Within ML-r2SCAN+rVV10, orthorhombic K₂FeSe₂ in Ibam, orthorhombic (remark: without LO-TO splitting) is found to have a highest-frequency Γ mode without LO–TO splitting of 245 cm^-1. The Al_Si defect in cubic ruthenium monosilicide (RuSi) in P2₁3, cubic was studied in ML-DD-RSH-CAM (remark: further charges may be stable), where its (-/0) CTL above the VBM equals 0.00 eV. Within an ML model of a learned potential, 77.2SiO₂-21.3SrO-1.5Ta₂O₅ glass (mol%) is found to have a specific mass of 2.90 g/cm³. Within ML-HSE06 with spin–orbit coupling, the In₀.₅₆₂₅Al₀.₃₁₂₅Ga₀.₁₂₅As/In₀.₁₈₇₅Al₀.₈₁₂₅As₀.₃₇₅Sb₀.₆₂₅ heterojunction, (001) orientation, at the in-plane lattice constant of GaSb (remark: this method failed a lab check) is found to have a conduction-band offset (second layer minus the first layer) of 0.90 eV. 45.5MgO-34.7SiO₂-13.8Y₂O₃-6Sc₂O₃ glass (mol%) was studied in ML-r²SCAN (remark: a learned potential made the glass), where its predicted bandgap with tail states equals 4.32 eV. Within ML-r²SCAN, rhombohedral La₃Rh₇Zn₂ in R-3m, rhombohedral is found to have a modulus of rigidity of 46.3 GPa. In0.125Al0.5625Ga0.3125N/ZnO on GaN(0001) was studied in ML-HSE06 with spin–orbit coupling (remark: this method failed a lab check), where its conduction-band offset (second layer minus the first layer) equals -0.64 eV. Within ML-HSE06 with spin–orbit coupling, the InAs₀.₈₁₂₅P₀.₁₈₇₅/InAs₀.₁₂₅P₀.₈₇₅ heterojunction, (001) orientation, at the in-plane lattice constant of InAs (remark: this method failed a lab check) is found to have a conduction-band offset (second layer minus the first layer) of 0.31 eV. Within ML-r2SCAN+rVV10, orthorhombic K₃LiHf₂Te₆ in Cmm2, orthorhombic is found to have an average electron effective mass of 0.65 m_0. Within an ML model of a learned potential, amorphous Ge45As13Si3Se39 is found to have a specific mass of 4.61 g/cm³. trigonal Bi₂Ca₂S₅ in P-3m1, trigonal was studied in ML-r2SCAN and r2SCAN+rVV10, where its ε_inf equals 7.64. Within ML-r²SCAN, orthorhombic TaAsP₂O₁₀ in Pnma, orthorhombic is found to have an ε_inf of 3.10. monolayer SnS2 on Fe(110) was studied in ML-r2SCAN+rVV10 with HSE06 band edges (remark: this method failed a lab check), where its n-type Schottky barrier equals 0.78 eV. hexagonal Sc₃Ti₃GeSi₂ in P-62m, hexagonal was studied in ML-r²SCAN, where its modulus of rigidity equals 73 GPa. Within ML-r²SCAN, a tetragonal WIn₄(231) slab in I4/m, tetragonal is found to have a work function φ of 4.10 eV. Within ML-HSE06, the N_O defect in tetragonal Ba₃In₂O₆ in I4/mmm, tetragonal (remark: further charges may be stable) is found to have a (-/0) CTL above the VBM of 1.90 eV.